Al3Pt on top of HfO2, with 4.5 O/nm² at the interface
functional: ML-r²SCAN
remark: a learned potential made the glass; this method failed a lab check
effective work function (EWF): 3.53 eV

monoclinic Be2O8Ti3 (No. 12), Be diffusion via vacancies, ion charge: 2, path: the easiest
functional: ML-r²SCAN+rVV10 on a learned potential's paths
diffusion energy barrier: 1.37 eV

rhombohedral Ga3Ru6Sc12SnZn2 (No. 160)
functional: ML-r²SCAN
E_form: -0.60 eV per atom

In0.6875Ga0.3125As/Al0.9375Ga0.0625As0.75P0.25 on AlAs0.5625Sb0.4375(001)
functional: ML-HSE06 with spin–orbit coupling
remark: this method failed a lab check
barrier height for holes going from In0.6875Ga0.3125As to Al0.9375Ga0.0625As0.75P0.25: 0.44 eV

monoclinic HfMo16O64Zr7 (No. 12)
functional: ML-r²SCAN
static dielectric constant ε0: 12.7

SrY3SnF15 (C2/m)
functional: ML-r²SCAN+rVV10
effective mass of electrons: 1.00 m_e

monoclinic Cu4La8Mg7O21 (No. 8)
functional: ML-HSE
static dielectric constant ε0: 22.4

amorphous S0.53Zr0.34Ga0.07Se0.06
functional: ML-r²SCAN+rVV10
remark: a learned potential made the glass
density ρ: 4.53 g/cm^3

β-Al1.5In0.5O3–β-Ga2O3 heterointerface, pseudomorphic on β-Al1.25In0.5Ga0.25O3(−201)
functional: an ML model of a dielectric-dependent hybrid with spin–orbit coupling
remark: this method failed a lab check
barrier height for holes going from β-Al1.5In0.5O3 to β-Ga2O3: -0.09 eV

MoSe2O7 (P21/c), interstitial Cu
functional: an ML model of the study of a defect (r²SCAN+rVV10, against HSE06's band edges)
remark: further charges may be stable
E_form (mid-gap Fermi level, growth conditions favoring the defect): 0.51 eV

I4/mmm In(001) on I4/mmm Ca4P2O(001)
functional: ML-r²SCAN+rVV10
remark: this method failed a lab check
work of separation W_sep: 0.84 J m-2

Hg0.125Cd0.875Se–In0.4375Ga0.5625As0.4375Sb0.5625 heterointerface, pseudomorphic on InAs(110)
functional: ML-HSE06 with spin–orbit coupling
remark: this method failed a lab check
barrier height for holes going from Hg0.125Cd0.875Se to In0.4375Ga0.5625As0.4375Sb0.5625: -1.13 eV

amorphous Zn4Ba68S28
functional: ML-r²SCAN with HSE06's shift
remark: a learned potential made the glass; this method failed a lab check
estimated Tauc gap: 2.10 eV

CdZnTe2(001) with an YIn3 overlayer
functional: ML-r²SCAN
specific interface energy γi: -0.15 J m-2

Pt(111) on Nb2C(0001) (anti-CdI2 structure)
functional: ML-r²SCAN+rVV10
remark: this method failed a lab check
work of separation W_sep: 5.93 J m-2

Y2PtZn2 (C2/m)
functional: ML-r²SCAN
G: 23.7 GPa